Estimates from a network trained on simulations for known or invented materials (not calculations).

When Ru(0001) on top of CdF₂(110) (fluorite structure) is calculated with ML-r2SCAN+rVV10, the spacing is 2.15 Å.
When Sn(100) on top of ThO₂(110) (fluorite structure) is calculated with ML-r2SCAN+rVV10, the spacing is 2.78 Å.
When Ir(001) on MgGa2O4(001) (spinel structure) is calculated with ML-r2SCAN+rVV10, the spacing is 2.15 Å.
When Al₃Sc(111) on top of YAlO₃(100) (orthorhombic perovskite structure) is calculated with ML-r2SCAN+rVV10, the spacing is 1.88 Å.
We ran ML-r2SCAN+rVV10 on Ga(010) on HfO2(−111) (baddeleyite structure) and found that its spacing is 1.58 Å.
We ran ML-r2SCAN+rVV10 on Sc(0001) on top of CaTiO₃(001) (orthorhombic perovskite structure) and found that its spacing is 1.11 Å.
We ran ML-r2SCAN+rVV10 on Ag(001) on V-ended V3Si(111) (A15 structure) and found that its spacing is 1.70 Å.
When Mg(0001) on top of La₂O₃(0001) (A-type sesquioxide structure) is calculated with ML-r2SCAN+rVV10, the spacing is 2.10 Å.
When CuZn(110) on top of YTaO₄(1̄11) (M′-fergusonite structure) is calculated with ML-r2SCAN+rVV10, the spacing is 2.07 Å.
When TiAl(101) on W2B(101) (CuAl2 structure) is calculated with ML-r2SCAN+rVV10, the spacing is 1.84 Å.
When Rh(111) on TaN-ended Ta2N(10−11) (ε-Fe2N structure) is calculated with ML-r2SCAN+rVV10, the spacing is 1.88 Å.
We ran ML-r2SCAN+rVV10 on TiAl(101) on Si3N4(10−10) (β-silicon nitride structure) and found that its spacing is 1.89 Å.
We ran ML-r2SCAN+rVV10 on Ta(110) on top of MgWO₄(010) (wolframite structure) and found that its spacing is 1.68 Å.
We ran ML-r2SCAN+rVV10 on Pd(001) on Al-ended Ti3AlC2(0001) (312 MAX structure) and found that its spacing is 1.78 Å.
When Pt(001) on MoB2(01−12) (rhombohedral MoB2 structure) is calculated with ML-r2SCAN+rVV10, the spacing is 1.63 Å.
We ran ML-r2SCAN+rVV10 on Ir(001) on top of Ti-terminated Ti₂SC(0001) (211 MAX structure) and found that its spacing is 2.15 Å.
When Ir(111) on Y2Si2O7(111) (thortveitite structure) is calculated with ML-r2SCAN+rVV10, the spacing is 2.05 Å.
We ran ML-r2SCAN+rVV10 on CuZn(110) on top of BaSO₄(001) (baryte structure) and found that its spacing is 2.32 Å.
We ran ML-r2SCAN+rVV10 on Ir(111) on top of BaWO₄(101) (scheelite structure) and found that its spacing is 2.32 Å.
When V(110) on top of Ti-terminated Ti₂GaC(0001) (211 MAX structure) is calculated with ML-r2SCAN+rVV10, the spacing is 2.41 Å.
When Ta(110) on top of ZrO2-terminated BaZrO₃(001) (cubic perovskite structure) is calculated with ML-r2SCAN+rVV10, the spacing is 1.93 Å.
When Sb(0001) on top of SnO2-terminated BaSnO₃(001) (cubic perovskite structure) is calculated with ML-r2SCAN+rVV10, the spacing is 2.23 Å.
We ran ML-r2SCAN+rVV10 on Re(0001) on PdSi(111) (MnP structure) and found that its spacing is 1.89 Å.
We ran ML-r2SCAN+rVV10 on La(001) on top of LiYF₄(112) (scheelite structure) and found that its spacing is 1.99 Å.